ML-r²SCAN predicts that Ba8La16Sc3Nb6 (I-4) has an ε_2 at 1.5 eV excluding the intraband (Drude) term of 26.9.

ML-r²SCAN gives Zr4In2Co3Ir3Pd (P3m1) an ε_2 at 1.5 eV excluding the intraband (Drude) term of 21.9.